Learned estimates of DFT results for possibly hypothetical materials (not first-principles results)

[ML-r2SCAN with HSE06's shift] amorphous Ge56In30B14 (remark: a learned potential made the glass; this method failed a lab check): predicted Eg (Tauc) = 0.57 eV
[ML-r2SCAN with HSE06's shift] glassy Nb0.61Ti0.16Ba0.14P0.09O2.21 (remark: a learned potential made the glass; this method failed a lab check): predicted Eg (Tauc) = 4.23 eV
[ML-r2SCAN with HSE06's shift] glassy La0.7Al0.25Si0.05O1.525 (remark: a learned potential made the glass; this method failed a lab check): predicted Eg (Tauc) = 5.34 eV
[ML-r2SCAN with HSE06's shift] amorphous Ga27Ge9Se64 (remark: a learned potential made the glass; this method failed a lab check): predicted Eg (Tauc) = 1.62 eV
[ML-r2SCAN with HSE06's shift] glassy SiSrOxNy (Si:Sr = 91:9, O:N = 56:44) (remark: a learned potential made the glass; this method failed a lab check): predicted Eg (Tauc) = 5.16 eV
[ML-r2SCAN with HSE06's shift] amorphous Sn10S90 (remark: a learned potential made the glass; this method failed a lab check): predicted Eg (Tauc) = 1.88 eV
[ML-r2SCAN with HSE06's shift] amorphous Ga52Ta42Y6 oxide (remark: a learned potential made the glass; this method failed a lab check): predicted Eg (Tauc) = 4.85 eV
[ML-r2SCAN with HSE06's shift] amorphous Ge13Se82Te5 (remark: a learned potential made the glass; this method failed a lab check): predicted Eg (Tauc) = 1.49 eV